formula	functional	remark	result
ZnTe0.0625S0.9375/aluminum phosphide interface (substrate: Si0.65625Ge0.21875Sn0.125(001))	ML-HSE06 + SOC	this method failed a lab check	conduction-band offset (AlP minus ZnS0.9375Te0.0625) -0.30 eV
In0.0625Al0.6875Ga0.25Sb/Ga0.75In0.25As interface (substrate: AlSb(001))	ML-HSE06 + SOC	this method failed a lab check	conduction-band offset (In0.25Ga0.75As minus In0.0625Al0.6875Ga0.25Sb) -1.37 eV
In0.25Al0.625Ga0.125Sb/AlSb0.8125As0.1875 interface (substrate: InAs(001))	ML-HSE06 + SOC	this method failed a lab check	conduction-band offset (AlAs0.1875Sb0.8125 minus In0.25Al0.625Ga0.125Sb) -0.08 eV
aluminum arsenide/Zn0.875Mg0.125S0.6875Te0.3125 interface (substrate: GaAs(001))	ML-HSE06 + SOC	this method failed a lab check	conduction-band offset (Zn0.875Mg0.125S0.6875Te0.3125 minus AlAs) -0.06 eV